Estimates, from a fitted model

For each compound: ML-estimated formation enthalpy [eV/atom]; ML-estimated average volume per atom [Å³/atom]
CaPuO3 (Pnma): -3.47, 14.30
ThGa4O8: -2.66, 12.01
PaH2Br7: -1.11, 29.7
ThGe2: -0.62, 22.9
Gd2Th2O7: -4.04, 14.70
PoSe2: -0.07, 29.0
PoS2: -0.05, 25.9
Tb3ThCo3Ir2O15: -2.37, 12.04
U1.09Ti1.91O6: -3.46, 12.44
ThWO5: -3.02, 13.47
U1.51Ti1.49O6: -3.53, 12.50
ThSi3: -0.49, 18.57
ThPo: -1.06, 29.6
U0.57Ti2.43O6: -3.37, 11.35
ErPo: -1.29, 30.0
U0.3S0.7O3: -1.96, 14.02
AmBr3 (P63/m): -2.01, 29.5
Am2Ge2O7: -2.74, 13.43
AgNSTh: -1.46, 18.70
ThIn2: -0.42, 27.0
At2F: -0.55, 31.4
UGe2Pd: -0.58, 18.70
Na2W0.3U0.7O4: -2.66, 14.08
SrPuS3 (Pnma): -2.12, 24.6